These calculated values have been blurred a little, so none is exact.

Our approximate r²SCAN estimate of the transition level above valence band (0/-1) for As on Si's site next to interstitial C in diamond cubic Si (Fd-3m) is 0.52 eV.
The approximate HSE06 prediction for the transition level below conduction band (+2/+1) of F on O's site next to Zr on Y's site in cubic Y2O3 (Ia-3) is 1.2 eV.
Density functional theory with approximate HSE06 puts the binding energy (positive if they attract) (between neutral defects) for the H_i–S_As complex in CuAu-type In0.5Ga0.5As (atomically ordered alloy) at 0.00 eV.
For Ru with Pt in solid solution (900 K), approximate r²SCAN gives the free energy of segregation to grain boundaries as -0.76 eV.
The predicted metastable transition level above valence band (-1/-2) for the V_La–Ge_La complex in A-type lanthanum oxide (remark: Ge_La–v_La can rearrange into a lower defect), using approximate HSE06, is about 1.08 eV.
Estimated binding energy (positive if they attract) (In_Si(-1) + P_Si(+1) → In_Si–P_Si(0)) for the P_Si–In_Si complex in diamond cubic silicon (Fd-3m) (approximate HSE06): about 0.8 eV.
At the approximate r²SCAN level, the top of the highest hop in which the guest moves for Li migration by the vacancy mechanism in MgO (Fm-3m, rock-salt, on Mg's site, paired with a vacancy of Mg, charge -3) (remark: The guest and the vacancy have formal charges of one sign, so they may repel, and be kept together only by the definition) is 0.95 eV.
